Machine-learning estimates

When interstitial H in NbSeCl3 (P2/c) is calculated with ML-hybrid DFT (HSE06) (remark: further charges may be stable), the transition level above valence band (+1/0) is 0.73 eV.

We ran ML-r²SCAN with HSE06 band edges on the point defect C_Sn in Ba3Sn2 (P43212) (remark: further charges may be stable) and found that its transition level above valence band (+1/0) is 0.36 eV.

We ran ML-DD-RSH-CAM on the point defect Ni_Cu in Cu2CdGeTe2S2 (C2) (remark: further charges may be stable) and found that its transition level above valence band (+1/0) is 1.09 eV.

We ran ML-hybrid DFT (HSE06) on the point defect V_O in lanthanum oxysulfide (La2O2S) (P-3m1) (remark: further charges may be stable) and found that its transition level above valence band (+1/0) is 3.31 eV.

When the point defect O_i in Mg(NH3)CO3 (Pna21) is calculated with ML-r²SCAN+rVV10 with HSE06 band edges (remark: further charges may be stable), the transition level above valence band (+1/0) is 0.62 eV.

When Nb on Hf's site in HfS2 (P63/mmc) is calculated with ML-hybrid DFT (HSE06) (remark: further charges may be stable), the transition level above valence band (+1/0) is 0.97 eV.

When the point defect Mo_Ta in orthorhombic calcium bismuth tantalate is calculated with ML-r²SCAN with HSE06 band edges (remark: further charges may be stable), the transition level above valence band (+1/0) is 2.89 eV.

When Zr on Sc's site in ScZnPO (R-3m) is calculated with ML-DD-RSH-CAM (remark: further charges may be stable), the transition level above valence band (+1/0) is 1.46 eV.

We ran ML-DD-RSH-CAM on the point defect La_Sr in SrCu4S3 (Cmcm) (remark: further charges may be stable) and found that its transition level above valence band (+1/0) is 1.14 eV.

We ran ML-DD-RSH-CAM on the point defect I_Se in Hf2N2Se (P63/mmc) (remark: further charges may be stable) and found that its transition level above valence band (+1/0) is 1.54 eV.

We ran ML-hybrid DFT (HSE06) on the point defect P_Si in hafnon (hafnium silicate) (remark: further charges may be stable) and found that its transition level above valence band (+1/0) is 6.21 eV.

When the point defect Ge_B in BaAl2O(BO3)2 (R32) is calculated with ML-DD-RSH-CAM (remark: further charges may be stable), the transition level above valence band (+1/0) is 5.06 eV.

We ran ML-DD-RSH-CAM on N on Se's site in Ag2ZnSiSe4 (I-4) (remark: further charges may be stable) and found that its transition level above valence band (+1/0) is 0.07 eV.

We ran ML-hybrid DFT (HSE06) on the point defect Bi_Cd in AgCuCdSiTe4 (I-4) (remark: further charges may be stable) and found that its transition level above valence band (+1/0) is 0.63 eV.

When the point defect Ca_Mg in CaMg3SiN4 (I41/a) is calculated with ML-r²SCAN with HSE06 band edges (remark: further charges may be stable), the transition level above valence band (+1/0) is 0.45 eV.

We ran ML-hybrid DFT (HSE06) on the point defect Ni_Sr in Sr4PtO6 (R-3c) (remark: further charges may be stable) and found that its transition level above valence band (+1/0) is 0.18 eV.

We ran ML-hybrid DFT (HSE06) on the point defect Al_Cu in CuHg2AlSe4 (I-4) (remark: further charges may be stable) and found that its transition level above valence band (+1/0) is 0.85 eV.

We ran ML-r²SCAN+rVV10 with HSE06 band edges on the point defect V_Sn in Li2BeSnSe4 (I-4) (remark: further charges may be stable) and found that its transition level above valence band (+1/0) is 1.07 eV.

We ran ML-r²SCAN+rVV10 with HSE06 band edges on the point defect S_i in lithium orthothiosilicate (Li4SiS4) (Cmcm) (remark: further charges may be stable) and found that its transition level above valence band (+1/0) is 0.69 eV.

We ran ML-hybrid DFT (HSE06) on the point defect Hf_Ag in AgHf2TeO8 (Cmmm) (remark: further charges may be stable) and found that its transition level above valence band (+1/0) is 1.84 eV.

We ran ML-hybrid DFT (HSE06) on the point defect Ni_Ag in Ag23Cu(PO4)8 (I-4) (remark: further charges may be stable) and found that its transition level above valence band (+1/0) is 0.92 eV.

When Te on Ge's site in In2GeTe (I-42d) is calculated with ML-r²SCAN+rVV10 with HSE06 band edges (remark: further charges may be stable), the transition level above valence band (+1/0) is 0.56 eV.

When the point defect Br_S in W2SeS3 (Pm) is calculated with ML-r²SCAN+rVV10 with HSE06 band edges (remark: further charges may be stable), the transition level above valence band (+1/0) is 1.19 eV.

We ran ML-r²SCAN with HSE06 band edges on Cl on O's site in MgTiO3 (R3c) (remark: further charges may be stable) and found that its transition level above valence band (+1/0) is 4.26 eV.

We ran ML-r²SCAN with HSE06 band edges on the point defect S_F in cryolite-type sodium hexafluoroscandate (remark: further charges may be stable) and found that its transition level above valence band (+1/0) is 4.03 eV.

When the point defect Mg_Cu in Ba2Cu2AlF12 (P-1) is calculated with ML-hybrid DFT (HSE06) (remark: further charges may be stable), the transition level above valence band (+1/0) is 0.09 eV.

When I on O's site in Gd2Mo3O12 (Ia-3d) is calculated with ML-hybrid DFT (HSE06) (remark: further charges may be stable), the transition level above valence band (+1/0) is 3.81 eV.

When Pa vacancy in Ba2PaBi3 (C2/m) is calculated with ML-r²SCAN+rVV10 with HSE06 band edges (remark: further charges may be stable), the transition level above valence band (+1/0) is 0.27 eV.

When La on Hg's site in HgGa4As4Se (R3m) is calculated with ML-r²SCAN+rVV10 with HSE06 band edges (remark: further charges may be stable), the transition level above valence band (+1/0) is 0.95 eV.

We ran ML-r²SCAN with HSE06 band edges on the point defect V_P in IrPS (P213) (remark: further charges may be stable) and found that its transition level above valence band (+1/0) is 1.15 eV.

When the point defect F_O in Y2Mo4O15 (P21/c) is calculated with ML-r²SCAN with HSE06 band edges (remark: further charges may be stable), the transition level above valence band (+1/0) is 3.88 eV.